compound; symmetry; method; bulk modulus under hydrostatic loading [GPa]
Ac7ZrWO11; C2/c; ML-r2SCAN; 108
Ba₃ScTe₅; P6₃/mcm; ML-r2SCAN+rVV10; 38
KBi₂Sb₂F₁₃; P3m1; ML-r2SCAN; 27
Y₃PtPd₂Ga₂Sn; Amm2; ML-r2SCAN; 107
GaPtP; P-6m2; ML-r2SCAN; 131
Ba2CrZn3Ge4; P-4m2; ML-r2SCAN; 58
TiSi₄; Pnma; ML-r2SCAN; 114
Sr8La4Mg3Bi6; P2/m; ML-r2SCAN; 31
Nb4B3; C2/c; ML-r2SCAN; 252
GeTi₄Bi₂S; P6̄m2; ML-r2SCAN; 100
PtMnF₆; C2/m; ML-r2SCAN+rVV10; 36
Ta₂Bi₃Te₃S₄; P4mm; ML-r2SCAN+rVV10; 35
Zr₇Ti₈As₉; P4/mmm; ML-r2SCAN; 139
Rb₃AsTe₃; C2/c; ML-r2SCAN+rVV10; 13
Ta₂Ge₂C; P6₃/mmc; ML-r2SCAN; 173
Fe₈Sb; I4/mmm; ML-r2SCAN; 149
Pt3AuHgIn; C2/m; ML-r2SCAN; 162
Pd₄Zn₂InMg; P4/mmm; ML-r2SCAN; 141
MnRu₂Au₄; P3̄m1; ML-r2SCAN; 169
InAu₂Al; Pmm2; ML-r2SCAN; 94
Sr₄CrMoPdPtO₁₂; P3̄m1; ML-r2SCAN; 160
Mg3NiCo2InAl2; P4; ML-r2SCAN; 83
Y₅Mg₄Ga; P4/mmm; ML-r2SCAN; 48
Sr₈Co₄PtAu₁₄; I4/mmm; ML-r2SCAN; 68
SiCu₆Sn₂; P4/mmm; ML-r2SCAN; 112
Sn2Co3Sb2O2; Cm; ML-r2SCAN; 69
Ba2MnB6S12; R-3; ML-r2SCAN+U; 29
Cr₄Tc₄N₃; R3̄; ML-r2SCAN; 230
BaAgGa3; I4mm; ML-r2SCAN; 55
YIrO3; R-3; ML-r2SCAN+U; 174
Y₆SbN₂P₃; C2/m; ML-r2SCAN; 95
Na₂ZnGa₆O₁₁; C2/c; ML-r2SCAN; 125